At the ML-r2SCAN+rVV10 with HSE06 band edges level, TaBO4 (110) [I41/amd] covered by Zr (0001) [P63/mmc] (remark: this method failed a lab check) shows an n-type Schottky barrier of 0.87 eV.